Estimated by a model fitted to DFT

ZnIn$_{2}$Se$_{4}$(100) with an AlAs(110) overlayer by ML-predicted r²SCAN+rVV10 => ideal work of separation 0.62 J/m²
CaPtF$_{6}$(01$\bar{1}$2) with a TiS$_{3}$(001) overlayer by ML-predicted r²SCAN+rVV10 => ideal work of separation 0.25 J/m²